Rough figures, taken from calculations and perturbed at random.

Density functional theory with approximate HSE06 puts the association energy for neutral pair from neutral constituents (isolated defects minus complex) for a defect pair of a vacancy on the O sublattice and N replacing O in cubic yttrium oxide (Ia-3, No. 206) at 2.07 eV.
The approximate r2SCAN+rVV10 with HSE06 band edges functional places the E<sub>v</sub>(film) - E<sub>v</sub>(substrate) for a cubic La<sub>2</sub>O<sub>3</sub>(110)/InI(001) stack at -2.1 eV.
Going by approximate r2SCAN (VASP, unrelaxed, k points: 2), the Φ<sub>Bn</sub> shift for Si-site S at the junction of amorphous Ti<sub>0.50</sub>Si<sub>0.50</sub> with Si (sample no. 11, layer 1, site no. 3, local environment: 6 Ti, 2 Si) should be -0.01 eV.
At the approximate r2SCAN (VASP, unrelaxed, k points: 4, spin orbit: False) level, the segregation energy relative to the bulk for Si-site Sn at the junction of amorphous Ti<sub>0.50</sub>Si<sub>0.50</sub> with Si (sample no. 7, layer 1, site no. 3, local environment: 4 Ti, 2 Si) is about 0.00 eV.
For the E<sub>v</sub>(film) - E<sub>v</sub>(substrate) of Cmc21 HfGeTe4(010) on P-4m2 InGaSb2(100) [zincblende (110)], approximate r2SCAN+rVV10 with HSE06 band edges yields 0.03 eV.
With exchange and correlation described by approximate r2SCAN, the energy difference ΔE (As site in the bulk-like region of GaAs minus main interfacial site) for substitutional Te on the As site at the Al<sub>0.5</sub>Ga<sub>0.5</sub>As/GaAs(001) interface (1.56 × 10¹⁴ atoms per square centimeter) is about -0.03 eV.
For reference, the approximate HSE06 metastable donor ionization energy (1+/0) for a defect pair of Nb replacing Ti and Mg replacing Ti in rutile (titanium dioxide) (remark: sensitive to the host's soft mode; the host may rearrange around Mg_Ti–Nb_Ti(+1)) is about 3.2 eV.
For the E<sub>c</sub>(second layer) - E<sub>c</sub>(first layer) of the La<sub>0.5</sub>Bi<sub>0.5</sub>Ga<sub>0.5</sub>In<sub>0.5</sub>O<sub>3</sub>–Sr<sub>0.5</sub>Pb<sub>0.5</sub>SnO<sub>3</sub> heterointerface (substrate: K<sub>0.5</sub>Na<sub>0.5</sub>NbO<sub>3</sub>(001)) (remark: this method failed a lab check: barrier for electrons), approximate dielectric-dependent hybrid + SOC yields about -1.2 eV.
Approximate HSE06 puts the E<sub>CBM</sub> - E(2+/0) for a defect pair of N replacing O and Ge replacing La in hexagonal lanthanum oxide at about 2.80 eV.
For monolayer WS<sub>2</sub> on an Al(110) electrode, approximate r2SCAN+rVV10 gives the work per unit area to rigidly separate the interface as about 0.46 J/m².
The short answer is that the approximate r2SCAN migration barrier ΔE<sub>m</sub> in all three dimensions (upper limit) for S hopping between interstitial positions in wurtzite beryllium oxide (+2 charge state) is about 1.25 eV.
If you need the Φ<sub>Bn</sub> shift for wide sample 4 of the Si/amorphous Ti<sub>0.50</sub>Si<sub>0.50</sub> interface with Se in place of Si at site 3 of layer 1 (surrounded by 3 Ti and 3 Si), approximate HSE06 + SOC gives about 0.0 eV.
Approximate r2SCAN (Ansatz, relaxing) predicts the segregation energy normalised per defect for a Σ27(115) grain boundary in Cu with a vacancy at the loose site to be 0.09 eV.
Checked the approximate r2SCAN ΔE vs. main interface site (Ga site, 3rd atomic layer of GaN) for the Mg-for-Al or Mg-for-Ga substitution at the heterointerface of Al<sub>0.25</sub>Ga<sub>0.75</sub>N on (0001)-oriented GaN (2.85 × 10¹⁴ atoms per square centimeter) and got about 0.0 eV.
Using approximate r2SCAN, we find that the energy to transfer the dopant from the GaP interior to the interface for Cu as an interstitial at the interface of GaP on Si(001) (0.84×10¹⁴ per cm²) is about -0.71 eV.
Approximate r2SCAN puts the migration barrier in the (0 0 1) plane for Mg migration by the vacancy mechanism in Ti (P63/mmc, hcp, on Ti's site, paired with a vacancy of Ti) at 0.81 eV.
Estimated E<sub>c</sub>(top layer) - E<sub>c</sub>(bottom layer) for a HfS<sub>2</sub>/ZrS<sub>3</sub> heterobilayer (approximate r2SCAN+rVV10 with HSE06 band edges): -0.52 eV.
The entry for amorphous Ti0.8Zr0.2O2 on Si3Ge (remark: a learned potential made the glass; this method failed its lab check) records the approximate r2SCAN with hybrid band edges hole injection barrier as 3.50 eV.
